Estimates for ideal, clean interfaces

| formula | functional | remark | result |
|---|---|---|---|
| P$\bar{6}$2m palladium silicide (0001) deposited on Fm$\bar{3}$m potassium bromide (100) | ML-predicted r2SCAN+rVV10 | this method failed a lab check: work of separation | work of interfacial separation 0.5 J/m^2 |
| Pbcn MgNb2O6(100) on Cm AlGa3N4(010) [wurtzite (11-20)] | ML-predicted r2SCAN+rVV10 | - | work of interfacial separation 1.6 J/m^2 |
| F$\bar{4}$3m cadmium selenide (100) deposited on F$\bar{4}$3m TiPtSn(100) | ML-predicted r2SCAN+rVV10 | - | work of interfacial separation 1.8 J/m^2 |
| Fm-3m TbTe(100) on Fm-3m Fe3Si(100) | ML-predicted r2SCAN+rVV10 | - | work of interfacial separation 2.1 J/m^2 |
| zirconium(0001) on top of tungsten dioxide (111) (tugarinovite type) | ML-predicted r2SCAN+rVV10 | this method has passed no lab check, and failed one on pairs that react | work of separation (WoS) 3.4 J/m^2 |
| Fm-3m NaF(100) on I-42d AgAlS2(110) | ML-predicted r2SCAN+rVV10 | - | work of interfacial separation 0.4 J/m^2 |
| I$\bar{4}$2d copper indium diselenide (110) deposited on R$\bar{3}$m NaHoS$_2$(10$\bar{1}$4) | ML-predicted r2SCAN+rVV10 | - | work of interfacial separation 0.5 J/m^2 |
| P6/mmm LaGa$_2$(0001) deposited on Fm$\bar{3}$m titanium carbide (100) | ML-predicted r2SCAN+rVV10 | - | work of interfacial separation 2.2 J/m^2 |
| P6$_3$/mmc rhenium(0001) deposited on I4$_1$22 cadmium diarsenide (110) | ML-predicted r2SCAN+rVV10 | this method failed a lab check: work of separation | work of interfacial separation 2.5 J/m^2 |
| Cd(0001) on MoO3(100) (molybdite structure) | ML-predicted r2SCAN+rVV10 | this method failed a lab check: a work of adhesion's change between two substrates | work of separation (WoS) 0.6 J/m^2 |
| Pm$\bar{3}$m ScPt(110) deposited on P4/mmm TiAlN$_2$(001) [rock salt (100)] | ML-predicted r2SCAN+rVV10 | - | work of interfacial separation 2.1 J/m^2 |
| P6/mmm YGa2(10-11) on R-3m TlBiTe2(0001) | ML-predicted r2SCAN+rVV10 | this method failed a lab check: work of separation | work of interfacial separation 0.5 J/m^2 |
| Fm$\bar{3}$m copper(111) deposited on Fm$\bar{3}$m rubidium selenide (111) | ML-predicted r2SCAN+rVV10 | this method failed a lab check: work of separation | work of interfacial separation 0.4 J/m^2 |
| Fm$\bar{3}$m calcium fluoride (111) deposited on Cmcm calcium sulfate (100) | ML-predicted r2SCAN+rVV10 | - | work of interfacial separation 0.4 J/m^2 |
| Pnma titanium monoboride (101) deposited on Fm$\bar{3}$m cesium hexachlorostannate (111) | ML-predicted r2SCAN+rVV10 | this method failed a lab check: work of separation | work of interfacial separation 2.3 J/m^2 |
| I$\bar{4}$2d copper gallium diselenide (110) deposited on Fm$\bar{3}$m sodium selenide (110) | ML-predicted r2SCAN+rVV10 | - | work of interfacial separation 0.5 J/m^2 |
| Pnma dicobalt silicide (100) deposited on Cmcm BaPd(010) | ML-predicted r2SCAN+rVV10 | - | work of interfacial separation 1.9 J/m^2 |
| Pm$\bar{3}$m TbHg(111) deposited on Cmcm zirconium disilicide (010) | ML-predicted r2SCAN+rVV10 | - | work of interfacial separation 2.9 J/m^2 |
| I$\bar{4}$2d silver aluminum telluride (101) deposited on F$\bar{4}$3m zinc selenide (110) | ML-predicted r2SCAN+rVV10 | - | work of interfacial separation 0.3 J/m^2 |
| Pnma IrSi(101) on P4/mmm Ba2Nb5O9(001) | ML-predicted r2SCAN+rVV10 | - | work of interfacial separation 1.7 J/m^2 |
| Pnma palladium monosilicide (011) deposited on Cmcm BaPdS$_2$(010) | ML-predicted r2SCAN+rVV10 | this method failed a lab check: work of separation | work of interfacial separation 1.5 J/m^2 |
| I4$_1$/amd thorium tetrachloride (101) deposited on P2$_1$3 RuGe(110) | ML-predicted r2SCAN+rVV10 | - | work of interfacial separation 0.3 J/m^2 |
| P6/mmm tantalum diboride (0001) deposited on P$\bar{4}$m2 AlInP$_2$(100) [zincblende (110)] | ML-predicted r2SCAN+rVV10 | this method failed a lab check: work of separation | work of interfacial separation 2.9 J/m^2 |
| P42/mnm RuO2(101) on Pn-3m Cu2O(110) | ML-predicted r2SCAN+rVV10 | this method failed a lab check: work of separation | work of interfacial separation 1.4 J/m^2 |